Predictions of a model fitted to DFT (not calculations).

crystal  symmetry  method  d ln M/d ln V
copper aluminum tungsten oxide (Cu₃Al₂W₂O₁₂)  P-1  ML-r2SCAN+U  0.14
intermetallic Y₅Ga₃Ni₂W₂₀  P4/mmm  ML-r²SCAN  4.46
Al3FeO8  Cc  ML-r2SCAN+U  0.43
intermetallic MoAu₄Cu₂  Cmce  ML-r²SCAN  3.26
CuVAsO₆  C2/c  ML-r²SCAN  0.06
radium ruthenium rhodium oxide (Ra₄Ru₃Rh₄O₁₆)  P31m  ML-r²SCAN  0.56
intermetallic MnNi₅Ca₄  P4/mmm  ML-r²SCAN  0.47
intermetallic Na₈Co₅Ni₅  R-3m  ML-r²SCAN  0.22
copper nickel platinum oxide (CuNiPtO₄)  Imma  ML-r2SCAN+U+rVV10  0.30
intermetallic Fe₄CuPt₃  C2/m  ML-r²SCAN  0.43
intermetallic Pd₂MnGa  F-43m  ML-r²SCAN  0.32
copper chromium tantalum sulfide (CuCrTaS₄)  Imma  ML-r²SCAN  0.65
HfTiCo₂Ir₂Ga₂  P-4m2  ML-r²SCAN  1.15
lanthanum vanadium palladium sulfide (La₂VPd₃S₄)  P-4m2  ML-r²SCAN  0.47
zinc cobalt tin fluoride (ZnCoSnF₆)  P-31c  ML-r2SCAN+U  -0.01
iron bismuth selenide (Fe₂Bi₃Se)  Pm  ML-r²SCAN  0.81